Estimates for ideal, clean interfaces

We ran ML-estimated r2SCAN+rVV10 on P-6m2 LiPd(10-11) on P63mc CdSe(10-10) (remark: this method failed a lab check: work of separation) and found that its ideal work of separation is 1.4 J m⁻².

When Pm3̄m ScAl₃ (110) covered by Pmmn Cu₃Sn (001) is calculated with ML-estimated r2SCAN+rVV10, the ideal work of separation is 2.15 J m⁻².

We ran ML-estimated r2SCAN+rVV10 on Fm-3m HoAs(100) on Fd-3m ScNi2(110) and found that its ideal work of separation is 2.41 J m⁻².

When Fm3̄m LaN (100) covered by P4₂/nmc HfO₂ (001) is calculated with ML-estimated r2SCAN+rVV10, the ideal work of separation is 1.88 J m⁻².